1L-α-In2Se3 (tetrahedral In down) on a NiTe2 electrode; ML-r2SCAN+rVV10 with HSE06 band edges (remark: this method failed a lab check); electron barrier: 0.60 eV
SrBPO5 (P3221), interstitial O, in the growth that favours it most; ML-r2SCAN with HSE06 band edges (remark: further charges may be stable); formation energy with Fermi level in mid gap: 1.21 eV
tetragonal PdLa4 (I4/m, No. 87), (310) slab; ML-DFT (r2SCAN); work function: 2.94 eV
tetragonal Pt3Ta5 (I4/mcm, No. 140), (213) slab; ML-DFT (PBEsol); work function: 4.40 eV
monoclinic gadolinium oxyorthosilicate (Gd2SiO5) (P2_1/c, No. 14), (10-1) slab, from the bulk band edges; ML-DFT (r2SCAN); ionization potential: 6.75 eV
Sr2Ca3Si20C20O5 (P-3m1), (0001) surface; ML-r2SCAN+rVV10; ionization potential: 2.02 eV
antiperovskite Na3HSe, temperature: 300; ML-DFT (r2SCAN); mean lattice thermal conductivity with one isotope of each element at 300 K by the Boltzmann equation in r2SCAN: 1.84 W/(m K)
cubic Sn2Ac2O7 (Fd-3m, No. 227), vacancy-mediated Ac self-diffusion, ion charge: 3, path: the easiest; ML-r2SCAN on a learned potential's paths; migration barrier: 2.91 eV